formula	symmetry	theory	result
Y5GeS4	I4/m	ML-r2SCAN+rVV10	Pugh ratio (K/G) 1.59
Tb$_{2}$Zn$_{15}$Rh$_{2}$	R$\bar{3}$m	ML-r²SCAN	Pugh ratio (K/G) 2.02
GeC	R$\bar{3}$	ML-HSE06	predicted minimum direct energy gap 2.69 eV
La$_{2}$In$_{2}$GeSi	P4mm	ML-r²SCAN	44 component of the elastic stiffness tensor in Voigt notation 31.6 GPa
Sc$_{5}$Se$_{4}$S	I4/m	ML-r2SCAN+rVV10	root mean square (RMS) electron velocity on the Fermi surface 4.75 ×10⁵ m/s
RbBi(SeO4)2	R-3	ML-r2SCAN with spin–orbit coupling	spin splitting of the valence band 0.00 meV
Ca$_{2}$ReGe$_{4}$S$_{2}$Cl$_{10}$	P2/m	ML-r2SCAN+rVV10 shifted to the HSE06 gap	Δn(λ → ∞) 0.166
SrLu2O4	Fd-3m	ML-r²SCAN	binding energy E$_{pol}$ of a hole polaron 284 meV